crystal & symmetry & functional & ΔE$_f$ [eV atom⁻¹] \\
\hline
ScAg4In2 & I4/mcm & ML-DFT-r2SCAN & -0.1 \\
Ba$_2$O$_9$Pb$_2$SiSr & P$\bar{1}$ & ML-r2SCAN+rVV10 & -2.4 \\
C7H6N2S & P21/m & ML-r2SCAN+rVV10 & 0.0 \\
BCr$_5$Ge$_3$ & P6$_3$/mcm & ML-DFT-r2SCAN & -0.1 \\
Cs$_2$GdS$_4$Sc$_5$Se$_8$ & C2/m & ML-r2SCAN+rVV10 & -1.8 \\
CNb$_2$Si$_9$Zr$_{15}$ & P6$_3$/mcm & ML-DFT-r2SCAN & -0.9 \\
Lu$_5$Si$_4$Sn$_3$Y$_6$ & P$\bar{4}$m2 & ML-DFT-r2SCAN & -0.8 \\
CaTe$_2$Zn & I$\bar{4}$2d & ML-r2SCANh & -1.1 \\
As$_4$La$_2$Ni$_{13}$P$_4$ & C2/m & ML-DFT-r2SCAN & -0.6 \\
BaBi7O & P-3m1 & ML-DFT-r2SCAN & -0.5 \\
SnCaOSe & Pnma & ML-r2SCAN+rVV10 & -1.8 \\
Na3In3Sn5 & P-43m & ML-DFT-r2SCAN & -0.2 \\